Estimates from a network trained on simulations for possibly hypothetical materials (not first-principles results).

With ML-DFT-r2SCAN, we obtain for the (100) surface of Rh3Ir (space group Pm-3m) an E_vac − EF of 5.03 eV.
With ML-r2SCAN+rVV10, we obtain for cubic HfRu (110) deposited on tetragonal MgF₂ (100) (remark: this method failed a lab check) a work of separation of 0.98 J m-2.
Calculations on KBaP (space group P-62m) with ML-DFT-r2SCAN yield a bulk modulus of 28.5 GPa.
With ML-DFT-r2SCAN, we obtain for CaRh₅P₂ (space group #71) an estimated energy band gap of 0.00 eV.
Calculations on the (11-20) surface of Cu3Se2 (space group R3m) with ML-r2SCAN+rVV10 yield an E_vac − EF of 5.35 eV.
With ML-DFT-r2SCAN, we obtain for magnesium selenate (space group #63) a shear modulus of 47.0 GPa.
With ML-r2SCAN+rVV10, we obtain for K₉Rb₃Sn₁₂Bi₈ (space group #61) a CBM effective mass of 0.76 m_e.
With ML-r2SCAN+rVV10, we obtain for ordered Hf₀.₅Ti₀.₅S₂ (space group #12) (remark: without LO-TO splitting) a highest optical phonon frequency at Γ of 357 cm^-1.